Surrogate-model predictions

ML-estimated HSE06 run on monoclinic HfO2, As on O's site next to Ta on Hf's site (remark: shallow levels aren't counted) finished: thermodynamic charge transition level (+8/+6) from the valence band = 0.72 eV